{"formula": "amorphous Ir61Ti19Zn20 oxide", "xc": "ML-r2SCAN+rVV10", "remark": "a learned potential made the glass", "Young's modulus [GPa]": 92}
{"formula": "ZnIn2TeSe3", "sg": "P2/m", "xc": "ML-DD-r2SCANH with spin-orbit coupling", "predicted band gap [eV]": 1.67}
{"formula": "TaNi2 (001)/Bi2O2Se (103) junction", "xc": "ML-r2SCAN+rVV10", "remark": "this method failed a lab check", "work of separation [J/m²]": 2.29}
{"formula": "amorphous ScxB1−xO2 (x = 0.6) in contact with GaP", "xc": "ML-r2SCAN with hybrid band edges", "remark": "a learned potential made the glass; this method failed a lab check", "electron barrier [eV]": 1.97}
{"formula": "InCa2PN4", "sg": "Pnna", "xc": "ML-r2SCAN", "electronic permittivity": 5.16}
{"formula": "amorphous Sr56Si21Ti18Sc5 oxynitride with 20% N", "xc": "an ML model of a learned potential", "density [g/cm³]": 4.01}
{"formula": "amorphous SnO2-Ga2O3-In2O3 (molar ratio 80.2:13.2:6.6)", "xc": "ML-r2SCAN", "remark": "a learned potential made the glass", "static dielectric constant": 14.3}
{"formula": "Pb2O5Se", "sg": "I-43m", "xc": "ML-r2SCAN", "hole mass [m_e]": 2.36}